Surrogate-model predictions

estimated r2SCAN+rVV10 run on Cr3C(001)/Cs2S(101) interface (remark: this method failed a lab check: work of separation) finished: work of separation = 1.13 J/m²
estimated r2SCAN+rVV10 run on I4/mcm RbN3(001) on Pm-3m SrTiO3(100) finished: work of separation = 0.6 J/m²
estimated r2SCAN+rVV10 run on Pb(001) on top of CaO(001) (remark: this method failed a lab check: a work of adhesion's change between two substrates) finished: work of separation = 0.43 J/m²
estimated r2SCAN+rVV10 run on Mo3Ge(100)/AgAuF4(100) interface (remark: this method failed a lab check: work of separation) finished: work of separation = 4.25 J/m²
estimated r2SCAN+rVV10 run on Pm-3m TbZn(110) on Pnma Ni2Si(100) finished: work of separation = 3.46 J/m²
estimated r2SCAN+rVV10 run on CoGe2(110)/hexagonal NbN(10-12) interface finished: work of separation = 4.12 J/m²
estimated r2SCAN+rVV10 run on R-3m RbHoO2(10-14) on I41/a CaZnF4(112) finished: work of separation = 0.98 J/m²
estimated r2SCAN+rVV10 run on Nb2B3(010)/hexagonal CdSe(10-10) interface (remark: this method failed a lab check: work of separation) finished: work of separation = 1.65 J/m²
estimated r2SCAN+rVV10 run on ScAl3(111)/NbO(100) interface finished: work of separation = 3.09 J/m²
estimated r2SCAN+rVV10 run on P4/mmm TaRu(101) on Fm-3m NaCl(100) (remark: this method failed a lab check: work of separation) finished: work of separation = 0.48 J/m²
estimated r2SCAN+rVV10 run on Al(110)/CoAsS(010) interface (remark: this method failed a lab check: work of separation) finished: work of separation = 1.56 J/m²
estimated r2SCAN+rVV10 run on V6Si5(010)/Cu6Sn5(100) interface finished: work of separation = 2.84 J/m²
estimated r2SCAN+rVV10 run on PdCoO2(01-12)/Nb4AlC3(0001) interface finished: work of separation = 3.86 J/m²
estimated r2SCAN+rVV10 run on CoAl(100)/Cr3Si(100) interface finished: work of separation = 5.54 J/m²
estimated r2SCAN+rVV10 run on TlI(001)/TmNiSb(100) interface finished: work of separation = 1.01 J/m²
estimated r2SCAN+rVV10 run on TiSe(10-10)/Mo5Si3(100) interface finished: work of separation = 2.61 J/m²